## In0.125Al0.0625Ga0.8125Sb/Al0.5625Ga0.4375As0.125Sb0.875 on In0.625Al0.375Sb(001)
ML-HSE06 + SOC results
remark: this method failed a lab check
valence band step from Al₀.₅₆₂₅Ga₀.₄₃₇₅As₀.₁₂₅Sb₀.₈₇₅ to In₀.₁₂₅Al₀.₀₆₂₅Ga₀.₈₁₂₅Sb: 0.20 eV

## Pt₇S₃₃Sb₁₄Si₂ (space group P222, no. 16)
ML-r²SCAN+rVV10 results
electron band mass: 0.62 mₑ

## Cu₃MoSe₄ (space group P4̄3m, no. 215)
ML-DFT (r2SCAN) results
ΔEf: -0.34 eV per atom

## Cu₃La₄O₆V₃Y₂ (space group Cmcm, no. 63)
ML-DFT (r2SCAN) results
ΔEf: -2.08 eV per atom